Compound & Symmetry & Functional & Static dielectric constant κ \\
\hline
Na$_{2}$O$_{10}$Sm$_{2}$Ti$_{3}$ & I4/mmm & ML-r²SCAN & 98 \\